In place of calculations or measurements, all entries below give a machine-learned model's estimate of what the named method would yield. Some random noise has been added.

For the Al3Sc(111)/fluorite-type CaF2(111) stack with C impurities at 3.4e14 cm⁻² between the layers (remark: this method failed a lab check: a work of adhesion's change between two substrates), we find the ML-estimated r2SCAN+rVV10 impurity-modified work of separation to be 0.7 J/m².
The ML-estimated r2SCAN+rVV10 result for the relaxed work of separation (cost per unit area of detaching the film, with the impurity on the more favourable face) of Na(110) on bixbyite-type Sc2O3(110) with Cl impurities at 8.8e14 cm⁻² between them (remark: this method failed a lab check: a work of adhesion's change between two substrates) is 0.8 J/m².
The table lists the ML-estimated r2SCAN+rVV10 relaxed interfacial work of separation for W(110) on rock salt-type HfN(110) with Cl at a coverage of 0.67 ML trapped beneath the film (remark: this method has passed no lab check, and failed one on pairs that react) as 1.4 J/m².
According to ML-estimated r2SCAN+rVV10, the relaxed film-substrate work of separation for Y2Si2O7(110) (thortveitite structure) coated with Mo(110), with a sheet density of 8.8e14 N atoms per cm² at the boundary (remark: this method failed a lab check: a work of adhesion's change between two substrates) equals 0.8 J/m².
[ML-estimated r2SCAN] The relaxed work of separation (cost per unit area of detaching the film, with the impurity on the more favourable face) for Ru(0001) in contact with baddeleyite-type HfO2(111) across an interface containing an amount of Ti equivalent to 1/4 ML (remark: not checked against measurements) is 0.9 J/m².
Turning to the Pb(111)-on-B-ended TaB2(0001) (aluminium diboride structure) interface carrying 13.5 atoms/nm² of B (remark: not checked against measurements), the ML-estimated r2SCAN relaxed work of adhesion amounts to 0.8 J/m².
For the work of separation (relaxed, with the impurity staying on whichever surface gives the lower energy) for the Pt(001)/antifluorite-type Li2O(110) interface after the addition of O at 1/4 monolayer coverage (remark: not checked against measurements), the ML-estimated r2SCAN value is 1.14 J/m2.
